Machine-learning estimates, not calculations

- monoclinic HfO2, complex of a Mg_Hf substitution and an extra, interstitial Co atom: estimated HSE06 (remark: shallow levels aren't counted) thermodynamic charge transition level (-2/-3) from the valence band 5.55 eV
- Al2O3 (C2/m), vacancy-assisted Li on Al sites (with V_Al) in charge state -5, θ-phase: estimated r2SCAN migration enthalpy 2.22 eV
- 4H-SiC (P63mc), one Ga atom in place of a host C atom with an extra F atom between lattice sites as its nearest neighbour: ML-estimated HSE06 binding energy (positive if they attract) (Ga_C(-1) + F_i(-1) → Ga_C–F_i(-2)) -0.1 eV
- wurtzite GaN (P63mc), La at a Ga site beside an In atom occupying a Ga site: ML-predicted HSE06 neutral-state association energy -0.04 eV
- zinc-blende GaAs, nearest-neighbor pair of a Nb atom occupying a Ga site and B substituting for Ga: ML-predicted HSE06 binding energy when E_F lies at the valence band's top -0.05 eV
- rutile GeO2, B on Ge's site next to C on O's site: ML-estimated HSE06 binding energy (positive if they attract) (B_Ge(-1) + C_O(+6) → B_Ge–C_O(+5)) 4.38 eV
- HfZrO4 (Pc), P_O substitution next to Sr on the Hf site, an ordered alloy: ML-HSE06 stabilization energy of the pair in P_O(-1) + Sr_Hf(-2) → P_O–Sr_Hf(-3) -0.37 eV
- β-Ga2O3, vacancy-assisted Se on O sites (with V_O) in charge state 0: estimated r2SCAN rate-limiting migration barrier 3.71 eV